Estimates for ideal, clean interfaces

estimated r²SCAN+rVV10 predicts that fcc platinum(111) on top of trigonal CaCd2Sb2(01-11) (remark: this method failed a lab check: work of separation) has a separation work of 2.43 J/m2.
estimated r²SCAN+rVV10 gives hexagonal niobium diselenide (0001) on top of orthorhombic ZrPtGe(001) a separation work of 1.32 J/m2.